Machine-learning estimates, not calculations

crystal; space group; system; theory; result
diamond cubic Si; Fd-3m; Ag on Si's site next to Ga on Si's site; surrogate HSE06; Eb (positive if bound) for (Ag_Si–Ga_Si)× from Ag_Si• + Ga_Si′ 1.16 eV
α-Al2O3; R-3c; As on O's site next to Ga on Al's site; ML-predicted HSE06; Eb (positive if bound) for (As_O–Ga_Al)••• from As_O••• + Ga_Al× 0.57 eV
4H-SiC; #186; Cu_i–Cu_i center; estimated HSE06; Eb (positive if bound) for Fermi energy at the conduction band edge 0.34 eV
monoclinic HfO2; P21/c; Na on Hf's site next to interstitial O; ML-predicted HSE06; Eb (positive if bound) for (Na_Hf–O_i)• from Na_Hf′ + O_i•• 1.95 eV
hexagonal GaN; -; Ge_Ga–Li_i center; ML-HSE06; Eb (positive if bound) for Fermi energy at the conduction band edge -0.47 eV
α-quartz SiO2; P3221; vacancy of O next to interstitial vanadium (V, which isn't a vacancy); ML-estimated HSE06; Eb (positive if bound) for (Vac_O–vanadium_i)•• from Vac_O× + vanadium_i•• 0.79 eV
zinc-blende GaAs; F-43m; In on Ga's site next to Mo on Ga's site; ML-predicted HSE06; Eb (positive if bound) for (In_Ga–Mo_Ga)× from In_Ga× + Mo_Ga× 0.06 eV
monoclinic Ga2O3; -; C_Ga–Vac_Ga center; ML-HSE06; Eb (positive if bound) for neutral defects 4.13 eV
monoclinic ZrO2; -; Mg_Zr–Mn_i center; ML-estimated HSE06; Eb (positive if bound) for (Mg_Zr–Mn_i)′′′ from Mg_Zr′′ + Mn_i′ 0.01 eV
beta-Si3N4; -; C_Si–Fe_Si center; estimated HSE06; Eb (positive if bound) for (C_Si–Fe_Si)× from C_Si× + Fe_Si× 0.72 eV